{"formula": "rhombohedral Ag4LiBr5", "sg": "R3m", "xc": "ML-r²SCAN+rVV10", "hole effective mass [m_e]": 1.52}
{"formula": "α-LiPrW2O8", "xc": "ML-r²SCAN", "hole effective mass [m_e]": 5.1}
{"formula": "cubic K3IrH6", "sg": "Fm-3m", "xc": "ML-r²SCAN", "hole effective mass [m_e]": 42}
{"formula": "monoclinic Rb2SiTeSe2", "sg": "C2/m", "xc": "ML-r²SCAN+rVV10", "hole effective mass [m_e]": 1.52}
{"formula": "rhombohedral RbTlSr2I6", "sg": "R3", "xc": "ML-r²SCAN+rVV10", "hole effective mass [m_e]": 4.9}
{"formula": "monoclinic Sr8Sn2Te5Se5", "sg": "P21/m", "xc": "ML-r²SCAN+rVV10", "hole effective mass [m_e]": 0.67}
{"formula": "Na2MgI2Br2", "sg": "I4/mmm", "xc": "ML-r²SCAN+rVV10", "hole effective mass [m_e]": 1.75}
{"formula": "rhombohedral VBi4P3O16", "sg": "R-3", "xc": "ML-r²SCAN", "hole effective mass [m_e]": 2.61}
{"formula": "monoclinic Na3NpGe2Se6", "sg": "C2/m", "xc": "ML-r²SCAN+rVV10", "hole effective mass [m_e]": 1.42}
{"formula": "CdZnSe2", "sg": "Cm", "xc": "ML-r²SCAN+rVV10", "hole effective mass [m_e]": 0.64}
{"formula": "monoclinic ErCu(TeO3)2Cl", "sg": "P21/c", "xc": "ML-r²SCAN", "hole effective mass [m_e]": 16.4}
{"formula": "monoclinic TiP2O7", "sg": "P21/c", "xc": "ML-r²SCAN", "hole effective mass [m_e]": 7.4}
{"formula": "orthorhombic Sr2SnO4", "sg": "Pccn", "xc": "ML-r²SCAN", "hole effective mass [m_e]": 4.4}
{"formula": "rhombohedral Bi3LuO6", "sg": "R-3", "xc": "ML-r²SCAN", "hole effective mass [m_e]": 2.57}
{"formula": "orthorhombic Sn2TeI2", "sg": "Pnma", "xc": "ML-r²SCAN+rVV10", "hole effective mass [m_e]": 0.54}
{"formula": "Fr2LiLaI6", "sg": "Fm-3m", "xc": "ML-r²SCAN+rVV10", "hole effective mass [m_e]": 1.23}
{"formula": "monoclinic Sr2(CN2)Cl2", "sg": "C2/m", "xc": "ML-r²SCAN", "hole effective mass [m_e]": 4.1}
{"formula": "triclinic Mg2Zn2Cr2Mo6S13", "sg": "P-1", "xc": "ML-r²SCAN", "hole effective mass [m_e]": 3.6}
{"formula": "monoclinic C14H16N2O6S2", "sg": "P21/c", "xc": "ML-r²SCAN+rVV10", "hole effective mass [m_e]": 7.4}
{"formula": "triclinic Na2SrThSc4Te8S2", "sg": "P-1", "xc": "ML-r²SCAN+rVV10", "hole effective mass [m_e]": 0.54}
{"formula": "trigonal Cs3LaNb2O8", "sg": "P-3m1", "xc": "ML-r²SCAN", "hole effective mass [m_e]": 7.0}
{"formula": "orthorhombic Pa(PO4)F2", "sg": "Pmmn", "xc": "ML-r²SCAN+rVV10", "hole effective mass [m_e]": 3.21}
{"formula": "monoclinic AgAuBr2Cl2", "sg": "C2/c", "xc": "ML-r²SCAN+rVV10", "hole effective mass [m_e]": 2.02}
{"formula": "rhombohedral La3Ag3SiS8", "sg": "R-3m", "xc": "ML-r²SCAN", "hole effective mass [m_e]": 0.87}
{"formula": "rhombohedral RuV(PO4)3", "sg": "R3c", "xc": "ML-r²SCAN", "hole effective mass [m_e]": 6.5}
{"formula": "trigonal K2Pt(CN)6", "sg": "P-31m", "xc": "ML-r²SCAN", "hole effective mass [m_e]": 8.9}
{"formula": "triclinic C28H34N4", "sg": "P-1", "xc": "ML-r²SCAN+rVV10", "hole effective mass [m_e]": 7.4}
{"formula": "monoclinic Pr2Ti3O9", "sg": "C2", "xc": "ML-r²SCAN", "hole effective mass [m_e]": 2.98}
{"formula": "SnGe3Te4", "sg": "Pmn21", "xc": "ML-r²SCAN+rVV10", "hole effective mass [m_e]": 0.160}
{"formula": "rhombohedral MgGa2Se2S2", "sg": "R-3m", "xc": "ML-r²SCAN+rVV10", "hole effective mass [m_e]": 2.43}
{"formula": "hexagonal AgIn8GaAl6O24", "sg": "P-6m2", "xc": "ML-r²SCAN", "hole effective mass [m_e]": 4.1}
{"formula": "hexagonal La3CoSiS7", "sg": "P63", "case": "carriers: holes", "xc": "ML-HSE06 with spin-orbit coupling where it matters, averaged at 300 K, over all directions", "direction-averaged hole mass from HSE06 [m_e]": 2.89}